Approximate values from a learned model for known or invented materials:

With ML-r²SCAN+rVV10 with HSE06 band edges, we obtain for the Co(0001)–BaWO4(101) (scheelite type) interface an n-type Schottky barrier of 2.47 eV.
With ML-HSE06, we obtain for RbHMg3O4 (space group Cm) an estimated bandgap of 4.94 eV.
With ML-r²SCAN+rVV10, we obtain for a (10-1)-oriented surface of K2Ba2VSO4 (space group P2_1/c) a surface energy per unit area of 0.51 J/m2.
Calculations on a (301)-oriented surface of BiCdCaO2(VO4) (space group Pnma) with ML-GGA-PBEsol yield a surface energy per unit area of 0.63 J/m2.
Calculations on Yb3SrRu2O9 (space group P-3m1) with ML-r²SCAN (remark: without LO-TO splitting) yield a highest phonon wavenumber at q = 0 (without LO–TO splitting) of 687 cm^-1.
Calculations on amorphous Si83Y17 oxide with ML-r²SCAN (remark: a learned potential made the glass) yield an estimated band gap including tail states of 4.86 eV.
With ML-r²SCAN+rVV10, we obtain for Tl2H2S (space group C2/m) (remark: without LO-TO splitting) a highest phonon wavenumber at q = 0 (without LO–TO splitting) of 2349 cm^-1.
Calculations on KFeTe2 (space group I-42d) with ML-r²SCAN+rVV10 yield a formation enthalpy of -0.53 eV/atom.
With ML-r²SCAN+rVV10, we obtain for a neutral Te vacancy in Li2MgSnTe4 (space group Pc) (Te-rich) a defect formation energy of 1.72 eV.
Calculations on Zn on Dy's site in Dy2O3 (space group Ia-3) with ML-r²SCAN with HSE06 band edges (remark: further charges may be stable; 4f levels left out) yield an acceptor ionization energy (0/-) of 1.28 eV.
With ML-r²SCAN+rVV10, we obtain for 1L-Bi2Te3/Os(10-10) an unrelaxed work of separation W_sep of 3.21 J/m2.
With ML-r²SCAN, we obtain for Nb3Mn on SiO2 (remark: a learned potential made the glass) an unrelaxed work of separation of 2.11 J/m2.
With ML-r²SCAN, we obtain for LaAuIn6 (space group P4/mmm) a formation enthalpy of -0.37 eV/atom.
With ML-r²SCAN, we obtain for a (100)-oriented surface of LuPt2Ge (space group Pnma) a workfunction of 3.13 eV.
With ML-r²SCAN+D4, we obtain for Si2As2PbS7 (space group C2/m) a bulk modulus K of 20.7 GPa.
With ML-r²SCAN, we obtain for YIrAl (space group Pnma) a Drude plasma energy ħΩ_p of 3.60 eV.
Calculations on Sr2DyPuO6 (space group I4/m) with ML-r²SCAN yield a CBM effective mass of 17.9 m0.
With ML-r²SCAN+rVV10 with HSE06 band edges, we obtain for Cmcm InVO4(010) on top of P-3m1 TiS2(0001) a valence band offset (InVO4 relative to TiS2) of -3.56 eV.
Calculations on Ga2P5 (space group Cmc21) with ML-r²SCAN and r²SCAN+rVV10 yield a high-frequency dielectric constant of 10.4.
Calculations on V11H9Cl2SO5 (space group P-1) with ML-r²SCAN+rVV10 yield an estimated bandgap of 0.72 eV.
Calculations on CaMgGa2 (space group Amm2) with ML-r²SCAN yield an estimated bandgap of 0.00 eV.
With ML-r²SCAN+U, we obtain for a (001)-oriented surface of Cu(HSO4)2 (space group P-1) (from the bulk band edges) an E_vac − E_VBM of 8.15 eV.
With ML-r²SCAN on a learned potential's paths, we obtain for Va_Ir migration in Ta7Ir6 (space group R-3m) (path: the easiest) an E_mig of 2.55 eV.
Calculations on a (100)-oriented surface of Hg3ZnTe4 (space group P-43m) with ML-RPBE yield a DFT-RPBE adsorption energy E_ads of O of 2.01 eV.
Calculations on a (001)-oriented surface of Ba3ScN3 (space group C2/m) with ML-r²SCAN yield a surface energy per unit area of 0.45 J/m2.
With ML-r²SCAN, we obtain for TiZr2Ag (space group I4/mmm) a Drude plasma energy ħΩ_p of 2.93 eV.
Calculations on GeAsP (space group P21) (at 300 K) with ML-r²SCAN+rVV10 yield a κ_L (isotopically pure) of 16.4 W/(m·K).
With ML-HSE06, we obtain for Ta4AuBi (space group R3m) an estimated bandgap of 0.00 eV.
With ML-r²SCAN with HSE06 band edges, we obtain for NbH2 deposited on Si(111) (remark: this method failed a lab check) an n-type Schottky barrier of 0.37 eV.
With ML-r²SCAN with HSE06 band edges, we obtain for Mg on Na's site in Na2VO3F (space group C2/c) (in the growth that favours it most) (remark: further charges may be stable) a ΔH_f (E_F = E_VBM + E_g/2) of -0.25 eV.
Calculations on the KSb0.75Ta0.25O3/K0.5Ag0.5Ta0.75Sb0.25O3 interface grown on PbSn0.5Ti0.5O3(001) with an ML model of a dielectric-dependent hybrid + spin-orbit coupling (remark: this method failed a lab check) yield a conduction band offset (K0.5Ag0.5Ta0.75Sb0.25O3 relative to KTa0.25Sb0.75O3) of 1.27 eV.
With ML-r²SCAN, we obtain for Y2MgSnGe3O13 (space group C2/c) a shear modulus μ of 55 GPa.